| Compound | Method | Remark | Hole barrier from the first layer into the second [eV] |
|---|---|---|---|
| ZnSe/In0.75Ga0.25As0.0625P0.9375 heterostructure on In0.8125Al0.1875P(001) | ML-HSE06 + spin-orbit coupling | this method failed a lab check | -0.37 |
| In0.3125Al0.6875As0.5625P0.4375/Al0.5Ga0.5As on GaAs(110) | ML-HSE06 + spin-orbit coupling | this method failed a lab check | -0.21 |
| In0.3125Ga0.6875As0.8125Sb0.1875/In0.875Ga0.125As0.625P0.375 heterostructure on InP(110) | ML-HSE06 + spin-orbit coupling | this method failed a lab check | 0.28 |
| GaAs0.25Sb0.75/AlAs0.375Sb0.625 on In0.0625Al0.9375Sb(001) | ML-HSE06 + spin-orbit coupling | this method failed a lab check | 0.50 |
| GaAs0.3125Sb0.6875/In0.1875Al0.25Ga0.5625P on Ge(110) | ML-HSE06 + spin-orbit coupling | this method failed a lab check | 1.43 |
| CdSe/AlGaAs (37.5% Al) heterostructure on GaAs(110) | ML-HSE06 + spin-orbit coupling | this method failed a lab check | -0.37 |
| InAs/In0.0625Al0.5Ga0.4375Sb heterostructure on GaSb(001) | ML-HSE06 + spin-orbit coupling | this method failed a lab check | -0.42 |
| InAs/In0.1875Al0.6875Ga0.125Sb heterostructure on In0.75Al0.25As(001) | ML-HSE06 + spin-orbit coupling | this method failed a lab check | -0.48 |
| In0.0625Ga0.9375As/In0.4375Ga0.5625As on In0.3125Al0.6875As(110) | ML-HSE06 + spin-orbit coupling | this method failed a lab check | 0.01 |
| InAlAs (12.5% In)/InP heterostructure on Ge(110) | ML-HSE06 + spin-orbit coupling | this method failed a lab check | -0.14 |
| MgSSe (62.5% Se)/Hg0.25Zn0.375Cd0.1875Mg0.1875Se heterostructure on Ge(110) | ML-HSE06 + spin-orbit coupling | this method failed a lab check | -1.12 |
| InP/In0.125Al0.1875Ga0.6875As on GaAs(001) | ML-HSE06 + spin-orbit coupling | this method failed a lab check | -0.24 |